These calculated values have been blurred a little, so none is exact.

For the three-dimensional migration energy for S migration by the interstitial mechanism in In2O3 (Ia-3, bixbyite, charge +2), the approximate r²SCAN value is 1.7 eV.
The migration barrier height along [0 0 1] for Cr migration by the interstitial mechanism in Ga2O3 (C2/m, β-phase, charge +3, unpaired electrons: 3) (remark: In r2SCAN a form with the displaced host atom further from the guest, or the host further rearranged, lies up to 0.3 eV below the lowest compact form; By the program's test, r2SCAN's top is a crossing of two electronic states, and not a smooth saddle), according to approximate r²SCAN, is 1.24 eV.
Turning to migration of the Cu interstitial in ordered ferroelectric Hf0.5Zr0.5O2 (Pc, q = +1), the approximate r²SCAN migration barrier height along [1 0 0] amounts to about 1.4 eV.
Using approximate r²SCAN, we find that the three-dimensional migration energy for migration of the B interstitial in cuprite Cu2O (Pn-3m, q = +1) (remark: The r2SCAN search in the smaller supercell gave a path whose top lies 0.4 eV above this path's highest saddle in that same cell; At the lowest form or the saddle a carrier is only weakly bound, and spreads over much of the supercell; The lowest form's or the saddle's largest moves, in the smaller cell and then in HSE06, add up to over 0.8 Å, so HSE06's value is less sure) is 1.05 eV.
For migration of the In interstitial in bixbyite Y2O3 (Ia-3, q = +1), the three-dimensional migration energy at the approximate HSE06 level of theory is about 0.63 eV.
The approximate HSE06 E_mig within the (0 0 1) plane for O-vacancy-assisted migration of O-site F in hexagonal La2O3 (P-3m1, q = +1) (remark: At the highest saddle the closed shell isn't the lowest electronic state; In r2SCAN a state with 2 unpaired electrons is lower at the lowest form or the saddle, and no path was calculated in it) is 2.11 eV.
